Machine-learning estimates, not calculations

GaN, N self-interstitial paired with the Ga self-interstitial by surrogate HSE (remark: shallow levels aren't counted) → ε(2+/0) − E_v 2.44 eV
monoclinic ZrO2, O self-interstitial paired with a Sn substitutional on Zr by ML-HSE → pairing energy (positive if bound) for neutral defects -0.01 eV